## Hf17S7N18 (space group P1)
ML-r²SCAN results
splitting between the lowest and second-lowest conduction bands: 0.3 eV

## triclinic Cl6H20N4O28 (space group No. 2)
ML-r2SCAN+rVV10 results
splitting between the lowest and second-lowest conduction bands: 0.3 eV

## AgHgPSe4 (space group I-4)
ML-r²SCAN results
splitting between the lowest and second-lowest conduction bands: 1.3 eV

## monoclinic Gd2I6O18 (space group No. 14)
ML-r²SCAN results
splitting between the lowest and second-lowest conduction bands: 0.0 eV

## monoclinic BMgO4Sc (space group No. 4)
ML-r²SCAN results
splitting between the lowest and second-lowest conduction bands: 0.0 eV

## KNa2BO3 (space group P-1)
ML-r2SCAN+rVV10 results
splitting between the lowest and second-lowest conduction bands: 2.4 eV

## triclinic Br2La4O13S2Zr (space group No. 2)
ML-r²SCAN results
splitting between the lowest and second-lowest conduction bands: 0.1 eV

## orthorhombic CN4Ti2 (space group No. 62)
ML-r²SCAN results
splitting between the lowest and second-lowest conduction bands: 0.0 eV